trigonal Bi2TiBaAs2O11 (P3m1)
functional: ML-HSE06 with spin-orbit coupling
estimated E_g: 3.75 eV

rhombohedral ScCaAsTe (R3m)
functional: ML-DFT-HSE06
estimated E_g: 0.46 eV

triclinic TaKH2Cl8 (P-1)
functional: ML-DFT-HSE06
estimated E_g: 3.99 eV

Pt20RhRu11O48 (Pm)
functional: ML-DFT-HSE06
estimated E_g: 0.25 eV

trigonal Be2PoTe (P3m1)
functional: ML-DFT-HSE06
estimated E_g: 2.23 eV

rhombohedral NH7F4 (R3c)
functional: ML-DD-r2SCANH
estimated E_g: 11.26 eV

monoclinic TiCu2SrO4 (P2/c)
functional: ML-GW (G0W0 from r2SCAN)
estimated E_g: 2.30 eV

Zn2Si9H6N9Cl13 (I-4)
functional: ML-DFT-HSE06
estimated E_g: 5.32 eV

cubic RhTmSn2O6 (Fm-3m)
functional: ML-DFT-HSE06
remark: 4f levels left out
estimated E_g: 2.01 eV

tetragonal Pd6TiLa (P4/mmm)
functional: ML-DFT-HSE06
estimated E_g: 0.00 eV

orthorhombic NbAu3I2As2 (Cmm2)
functional: ML-DFT-HSE06
estimated E_g: 1.31 eV

monoclinic La3DyS6 (P21/m)
functional: ML-GW (G0W0 from r2SCAN)
remark: 4f levels left out
estimated E_g: 2.29 eV

rhombohedral Nb2Tl3Se4 (R-3m)
functional: ML-DFT-HSE06
estimated E_g: 0.00 eV

orthorhombic HfScOF5 (Pmc21)
functional: ML-DD-r2SCANH with spin-orbit coupling
estimated E_g: 9.63 eV

monoclinic Re4Sr2Si3BAs6C16 (P21/m)
functional: ML-DFT-HSE06
estimated E_g: 0.00 eV

monoclinic HgCdS2HCl (P21/m)
functional: ML-HSE06+D3
estimated E_g: 2.44 eV

tetragonal AlSr2LiS4 (I-4)
functional: ML-evGW0
estimated E_g: 5.20 eV

hexagonal Co2Be3Ba3S6N6 (P63/m)
functional: ML-DFT-HSE06
estimated E_g: 1.91 eV

rhombohedral Al3TlK2F12 (R-3m)
functional: ML-DFT-HSE06
estimated E_g: 6.90 eV

triclinic C18H16N2 (P-1)
functional: an ML model of an optimally tuned hybrid with spin-orbit coupling
estimated E_g: 4.35 eV

orthorhombic BaLi2Ge (Pmmn)
functional: ML-DFT-HSE06
estimated E_g: 0.00 eV

monoclinic TaCo2Te3 (P21/m)
functional: ML-DFT-HSE06
estimated E_g: 0.00 eV

AlTlSiO5 (P3m1)
functional: ML-DFT-HSE06
estimated E_g: 2.89 eV

Ti3O5F (P21)
functional: ML-DFT-HSE06
estimated E_g: 1.31 eV

orthorhombic TiAlTlO4 (Pna21)
functional: ML-DFT-HSE06
estimated E_g: 4.91 eV

rhombohedral Ga2Ca3As2S2 (R-3m)
functional: ML-DFT-HSE06
estimated E_g: 1.23 eV

monoclinic NbYBa2O6 (C2/m)
functional: ML-DFT-HSE06
estimated E_g: 4.56 eV

Nb2KrF12 (C2/m)
functional: ML-DFT-HSE06
estimated E_g: 5.55 eV

triclinic GaTlSc2Ba2O7 (P-1)
functional: ML-HSEsol
estimated E_g: 4.10 eV

Cs2PbZn2Se4 (P-1)
functional: ML-DFT-HSE06
estimated E_g: 2.58 eV

tetragonal Al4SbAsP2 (I-4)
functional: ML-DFT-HSE06
estimated E_g: 1.68 eV

La6Sn2P (P21/c)
functional: ML-DFT-HSE06
estimated E_g: 0.00 eV